# ML estimates for real and hypothetical materials (not calculations)

When Pd20Te7 (11-20)/CaO (100) is calculated with ML-r2SCAN+rVV10 (remark: this method failed a lab check), the work of separation is 1.0 J/m².
When Fm-3m Li2S(110) on R-3 ZnSnF6(01-12) is calculated with ML-r2SCAN+rVV10 (remark: this method failed a lab check), the work of separation is 0.8 J/m².